# Predictions of a model fitted to DFT for possibly hypothetical materials

When C₁₆H₁₄ClNO₄(001) surface (P1̄, triclinic) (from the bulk band edges) is calculated with ML-r²SCAN, the ionization energy is 5.5 eV.
We ran ML-HSE06 on In2 S3(201) surface (Pnma, orthorhombic) (from the bulk band edges) and found that its ionization energy is 7.0 eV.
When Ba1 Ga4 O7(111) surface (C2/c, monoclinic) (from the bulk band edges) is calculated with ML-HSE06, the ionization energy is 7.1 eV.
We ran ML-HSE06 on F1 K1 O3 W1(101̄0) surface (P321, trigonal) (from the bulk band edges) and found that its ionization energy is 8.2 eV.
We ran ML-HSE06 on Ca2 Cd1 O3(101̄0) surface (P3̄m1, trigonal) (from the bulk band edges) and found that its ionization energy is 7.1 eV.
When Ca1 Cd2 O6 Se1(102̄) surface (P2₁, monoclinic) (from the bulk band edges) is calculated with ML-r²SCAN, the ionization energy is 6.2 eV.
When Ca1 F6 Zn2(101̄1) surface (P3̄1m, trigonal) (from the bulk band edges) is calculated with ML-HSE06, the ionization energy is 9.7 eV.
We ran ML-r²SCAN on Ca2 Si1(101) surface (Pnma, orthorhombic) (from the bulk band edges) and found that its ionization energy is 3.1 eV.
When Mn1 Mo1 O2(011̄2) surface (R3̄m, rhombohedral) (from the bulk band edges) is calculated with ML-r²SCAN, the ionization energy is 4.0 eV.
When Ruddlesden–Popper Ba₃Sn₂O₇(103) surface (from the bulk band edges) is calculated with ML-HSE06, the ionization energy is 5.5 eV.
We ran ML-r²SCAN on F2 Ge4 Mg1 N8 Zn4(010) surface (P2₁/c, monoclinic) (from the bulk band edges) and found that its ionization energy is 6.1 eV.
We ran ML-r²SCAN on Co1 Cr2 O9 Pb1 Se1(101̄0) surface (P6₃mc, hexagonal) (from the bulk band edges) and found that its ionization energy is 6.1 eV.
When the (100) surface of LaMnO4 (I41/amd) (from the bulk band edges) is calculated with ML-HSE06, the ionization energy is 7.4 eV.
When the (010) surface of HSm2OsO6 (P21/c) (from the bulk band edges) is calculated with ML-r²SCAN (remark: 4f levels left out), the ionization energy is 4.8 eV.
We ran ML-HSE06 on monoclinic Ag₃VO₄(001) surface (from the bulk band edges) and found that its ionization energy is 6.3 eV.
When As2 Be3(203) surface (P4₂/nmc, tetragonal) (from the bulk band edges) is calculated with ML-r²SCAN, the ionization energy is 4.7 eV.
We ran ML-HSE06 on Ga4 Mg2 O18 Si5(011) surface (Cccm, orthorhombic) (from the bulk band edges) and found that its ionization energy is 9.2 eV.
We ran ML-HSE06 on the (010) surface of Ba3Zn2Se3S2 (Imm2) (from the bulk band edges) and found that its ionization energy is 5.3 eV.
When Cs3 H7 Pd1(301) surface (P4/mbm, tetragonal) (from the bulk band edges) is calculated with ML-HSE06, the ionization energy is 4.3 eV.
We ran ML-HSE06 on the (111) surface of Sr2GaSbO6 (Fm-3m) (from the bulk band edges) and found that its ionization energy is 5.8 eV.
We ran ML-r²SCAN on In4 O9 Sr3(101̄1) surface (R32, rhombohedral) (from the bulk band edges) and found that its ionization energy is 5.6 eV.
When B4 Ca1 O11 Sc2 Sr1(001) surface (I4̄m2, tetragonal) (from the bulk band edges) is calculated with ML-HSE06, the ionization energy is 6.0 eV.
When O8 P2 Sn1 Sr1 Zn1(150) surface (Imm2, orthorhombic) (from the bulk band edges) is calculated with ML-r²SCAN, the ionization energy is 6.6 eV.
We ran ML-HSE06 on Al1 P1 S4(101) surface (P4̄2c, tetragonal) (from the bulk band edges) and found that its ionization energy is 6.9 eV.